Output of a DFT surrogate for possibly hypothetical materials.

formula	space group	case	functional	remark	result
La4N2Se3	Pnnm	(100) surface, from the bulk band edges	ML-DFT (r2SCAN)	-	E<sub>vac</sub> − E<sub>VBM</sub> 4.7 eV
AgTiTeO<sub>6</sub>	C2/c	-	ML-DFT (r2SCAN)	-	average electron effective mass 2.2 m_0
glassy In<sub>0.52</sub>P<sub>0.31</sub>Zn<sub>0.17</sub>O<sub>1.725</sub>	-	-	ML-r²SCAN+rVV10	a learned potential made the glass	formation energy E<sub>f</sub> -2.1 eV/atom
interface between Sc<sub>5</sub>Si<sub>3</sub> and 6H-SiC(0001)	-	-	ML-r²SCAN with HSE06 band edges	this method failed a lab check	n-type Schottky barrier 0.9 eV
byströmite (magnesium antimonate)	-	-	ML-r²SCAN+U	without LO-TO splitting	highest Γ-point phonon frequency 803 1/cm
(110)-oriented SrLaNi4 surface	F-43m	-	ML-DFT (r2SCAN)	-	surface energy σ 1.0 J/m²
Rb2AgVS4	Fddd	-	ML-r²SCAN+rVV10	-	estimated band-gap energy 1.5 eV
Al<sub>2</sub>Mo<sub>3</sub>O<sub>12</sub> (aluminium molybdate)	Ia-3d	calculated at 300 K	ML-DFT (r2SCAN)	-	isotopically pure lattice thermal conductivity 2.1 W/m-K
(010) SnGeSeS surface	Pmn2<sub>1</sub>	from the bulk band edges	ML-DFT (r2SCAN)	-	E<sub>vac</sub> − E<sub>VBM</sub> 4.7 eV
Na<sub>2</sub>LiIn<sub>3</sub>Te<sub>5</sub>S	Cc	-	ML-r²SCAN+rVV10	-	enthalpy of formation -0.8 eV/atom
glassy Ti<sub>0.48</sub>Si<sub>0.41</sub>Ge<sub>0.11</sub>O<sub>2</sub>	-	-	ML-r²SCAN+rVV10	a learned potential made the glass	tensile modulus 72 GPa
amorphous K54Zr25P21	-	-	ML-r²SCAN+rVV10	a learned potential made the glass	tensile modulus 20 GPa
MoP<sub>2</sub>O<sub>8</sub>	C2/c	-	ML-hybrid DFT (HSE06)	-	optical dielectric constant 3.2
melt-quenched amorphous Hf<sub>19</sub>Ni<sub>4</sub>Pt<sub>13</sub>Ta<sub>64</sub>	-	-	ML-DFT (r2SCAN)	a learned potential made the glass; the modulus is about 15% above a fully relaxed glass's	tensile modulus 132 GPa
(111) Tl<sub>2</sub>TeSe<sub>4</sub> surface	Pbcn	-	ML-r²SCAN+rVV10	-	surface energy σ 0.3 J/m²
interface between AuCu and diamond(001)	-	-	ML-r²SCAN with HSE06 band edges	this method failed a lab check	n-type Schottky barrier 4.4 eV